Estimates, from a fitted model

Columns: ML-estimated formation enthalpy [eV/atom]; ML-estimated bulk modulus [gigapascals]; ML-estimated melting point [K]
Ca5Sb2Ru2O14 -2.38 161 1893
HfAl1.55Zn1.45 -0.45 107 1566
Ir₇Ga (Fm-3m, #225) -0.12 323 2292
Cs0.9K2.1IO5 -1.35 30.4 977
Cr₆Cu₃PdSe₂O₁₈ -1.61 132 1459
K₂SiCl₆ -1.83 14.3 703
Fe₂N₀.₈₇₃₆Sb₀.₀₃₆₄ (P6₃22, #182) -0.11 175 1384
CuBr₀.₈₅I₀.₁₅ -0.50 37.9 791
cobalt tetraphosphide -0.41 138 1394
P2/c MnPtO4 -1.22 217 1605
Bi3IO4 -1.21 47.3 1138
TiAlRh₂ -0.97 205 2082
strontium phosphide -1.20 41.6 1766
ScCo2P -0.89 175 1783
strontium fluorosilicate (R-3m, #166) -3.82 63 921
Mo₇C₃ -0.13 314 2544
TeBr -0.25 15.7 477
TeP₂O₆ -1.92 35.9 801
LaRuSi₂ (Cmcm, #63) -0.82 119 1850
Eu2In3Co8 -0.16 102 1366
Li₅Er₃CdSeS₁₁ -1.51 52 1192
YIr3 -0.56 207 2171
Sr₆FeH₉I₆ -1.12 23.4 1009
Cs₂Se₂ -1.15 13.7 890
AlTe -0.52 27.9 1198
Zn2Pt3O8 -0.96 161 1498
Ce₃Sb₁₀I₅O₁₇ -1.85 38.2 1155
Mo₁.₉Pt₁.₁ -0.25 284 2120
Na₄Ba (P6₃/mmc, #194) -0.01 7.2 466
MgBi -0.27 35.3 745
RhFeO₃ (Pnma, #62) -1.33 218 1611
Cs₂LiCu₁₆Si₂ 0.00 69 1085